# Neural-network predictions (not simulated directly)

With ML-r2SCAN+rVV10, we obtain for WO₃–TiO₂ glass (57 mol% WO₃, 43 mol% TiO₂) (remark: a learned potential made the glass) a density of 5.00 g/cm³.

Calculations on Sb at infinite dilution in fcc Sr with ML-r²SCAN yield a heat of solution from its element of -2.18 eV.

Calculations on Sr at infinite dilution in Ir (space group Fm3̄m) with ML-r²SCAN yield a heat of solution from its element of 3.53 eV.

With ML-r²SCAN, we obtain for Pt₂NiTe₄ (space group C2/m) a plasma frequency of 3.78 eV.